Estimated by a model fitted to DFT

With surrogate HSE06, we obtain for a Mn interstitial neighboring a N interstitial in monoclinic hafnium dioxide an E_bind for (Mn_i-N_i)^{+3} from Mn_i^{+2} + N_i^{+1} (positive = bound) of 0.55 eV.